Estimated by a model fitted to DFT

Crystal & Symmetry & Case & Functional & Result \\
\hline
wurtzite GaN & - & In on Ga's site next to Ti on Ga's site & surrogate HSE06 & energy gain upon In_Ga(0) + Ti_Ga(0) → In_Ga–Ti_Ga(0) 0.05 eV \\
m-ZrO2 & - & C at a Zr site paired with a W_Zr substitution & estimated HSE06 & association energy for C_Zr(0) + W_Zr(+2) → C_Zr–W_Zr(+2) 0.97 eV \\
Hf0.5Zr0.5O2 in hafnia's polar orthorhombic form, with Hf and Zr in alternate (001) planes & - & Y-on-Hf substitution adjacent to the Na interstitial & surrogate HSE06 & pair binding energy for a Fermi level at the host's own trapped hole's level -0.02 eV \\
wurtzite AlN & P63mc & La on Al's site next to Nb on Al's site & ML-HSE06 & binding energy for all-neutral constituents 0.33 eV \\
diamond-cubic Ge & Fd-3m & Be at a site normally held by Ge adjacent to a single Na interstitial & estimated HSE06 & binding energy (Fermi level at mid-gap) 0.64 eV \\
cubic GaAs & - & Se on As's site next to interstitial Li & surrogate HSE06 & binding energy (positive if they attract) (Se_As(+1) + Li_i(+1) + 2 e⁻ → Se_As–Li_i(0)) -0.12 eV \\
α-quartz SiO2 & - & Lu on Si's site next to interstitial H & surrogate HSE06 & binding energy for all-neutral constituents 5.85 eV \\
4H-SiC & - & nearest-neighbour pair of a single N atom replacing Si and a single B atom replacing C & ML-predicted HSE06 & binding energy of the complex formed via B_C(0) + N_Si(+1) → B_C–N_Si(+1) 1.67 eV \\
zinc-blende ZnTe & - & Si substituting for Zn adjacent to a single Cl interstitial & surrogate HSE06 & binding energy (positive if they attract) (Si_Zn(0) + Cl_i(-1) → Si_Zn–Cl_i(-1)) 0.52 eV \\
HfSiO4 & I41/amd & La on Hf's site next to N on O's site & surrogate HSE06 & fixed-charge binding energy (q = +4) 2.13 eV \\
rutile TiO2 & - & nearest-neighbour pair of an interstitial N atom and an extra N atom between lattice sites & ML-estimated HSE06 & complex binding energy with E_F at the host's own trapped hole's level -0.84 eV \\
cubic InP & F-43m & nitrogen on the phosphorus site paired with scandium on the indium site & ML-estimated HSE06 & neutral-state association energy 0.2 eV \\
β-Si3N4 & - & Zn at a site normally held by Si as a nearest neighbour of one Sr atom in place of a host Si atom & ML-predicted HSE06 & fixed-charge binding energy for Sr_Si(0) + Zn_Si(-2) → Sr_Si–Zn_Si(-2) 0.79 eV \\
silicon & - & Mn atom at an interstitial site beside Te replacing a Si atom & surrogate HSE06 & equilibrium binding energy at the conduction band's bottom 0.8 eV \\
HfO2 & Pca21 & Ta on Hf's site next to interstitial Cu & ML-HSE06 & binding energy (positive if they attract) (Ta_Hf(+1) + Cu_i(+1) → Ta_Hf–Cu_i(+2)) 0.13 eV \\
bulk 2H-MoS2 & - & Sr occupying one Mo site and the Ti-on-Mo substitution side by side & ML-predicted HSE06 & binding energy when E_F lies at mid-gap 0.3 eV \\